Within ML-r2SCAN with hybrid band edges, a-La₀.₆Zn₀.₄S₁.₃/Ge (remark: a learned potential made the glass; this method failed a lab check) is found to have a CBO (insulator relative to the semiconductor) of 1.9 eV. Within ML-r2SCAN+U, PtAu2CrO6 (space group P2) is found to have an ωp of 1.0 eV. Within ML-r2SCAN+rVV10, NaMnPaTe₃ (sodium manganese protactinium telluride) (space group #63) is found to have an effective mass of electrons of 6 m_0. The (112̄1) surface plane of La-Ni-Cu compound LaNi₃Cu₂ (space group #191) was studied in an ML model of the study of adsorption in HSE06 (starting from r2SCAN's structures), where its HSE06 adsorption energy of F equals -1.7 eV. the La-Sc-Ga-Ru compound La₃Sc₁₀Ga₂Ru₃ (space group #189) was studied in ML-DFT (r2SCAN), where its predicted E_gap equals 0.0 eV. Ca₁₂Tm₃SbO₄ (space group #123) was studied in ML-r2SCAN+rVV10, where its G-modulus equals 31 GPa. Cs3NaAg2O (space group Immm) was studied in ML-DFT (r2SCAN), where its effective mass of electrons equals 0.5 m_0. Within ML-DFT (r2SCAN), the (021) surface of Ta3NbAl4 (space group Cmmm) is found to have a specific surface energy of 2.2 J/m^2. Within ML-r2SCAN with HSE06's shift, glassy calcium aluminum tellurium oxide (Al/(Ca+Al+Te) = 0.28, Te/(Ca+Al+Te) = 0.26) (remark: a learned potential made the glass; this method failed a lab check) is found to have a predicted optical gap E_opt from Tauc extrapolation of 4.2 eV. Within ML-DFT (r2SCAN), Sr/Mg site exchange in Mg₁₄SrCaO₁₆ (magnesium strontium calcium oxide) (space group #123) (charge: 0) is found to have a ΔE for site exchange of a nearby atom pair of 0.5 eV. Within ML-r2SCAN+U, BaNiAs₂O₇ (space group #2) (remark: without LO-TO splitting) is found to have an ω_max(Γ) of 915 cm-1. The (221̄) surface plane of Y-Pa-Tc compound Y₂PaTc₂ (space group #15) was studied in ML-DFT (r2SCAN), where its work function equals 3.4 eV. The (10-1) surface of Mn2V2S7 (space group P-1) was studied in ML-RPBE, where its DFT (RPBE) adsorption energy for O* equals 1.1 eV. Within ML-GW (G₀W₀@r2SCAN), Sn3RuTe5 (space group Pc) is found to have a predicted E_gap of 0.4 eV. Within ML-HSE06+SOC, Al0.375Ga0.625N/In0.25Ga0.75N on In0.1875Ga0.8125N(0001) (remark: this method failed a lab check) is found to have a valence band offset ΔEv (positive if lower in the second layer) of -0.3 eV. Within an ML model of a dielectric-dependent hybrid+SOC, the KTaO₃–KTa₀.₅Sb₀.₅O₃ heterointerface, strained to AgNbO₃ (001) (remark: this method failed a lab check) is found to have a conduction band offset ΔEc (positive if lower in the first layer) of 1.2 eV.